Values estimated by a neural network (not simulated directly)

[ML-r2SCAN+rVV10] fcc Co(111) on Co2MnAl(111), coincidence cell 2 (remark: this method failed a lab check): work of separation W_sep = 4.66 J/m^2
[ML-r2SCAN with HSE06 band edges] Gd4MnO7 (#15), Mn-site Sm, in the growth that favours it most (remark: further charges may be stable): defect formation enthalpy with the Fermi energy at midgap = 0.58 eV
[ML-r2SCAN+rVV10] amorphous H56Si17C19N8 (ρ = 1.538 g/cm³) (remark: a learned potential made the glass): energy of formation ΔE_f = -0.27 eV atom⁻¹
[ML-r2SCAN+rVV10] amorphous Pb26Te54Se20 (remark: a learned potential made the glass): energy of formation ΔE_f = -0.12 eV atom⁻¹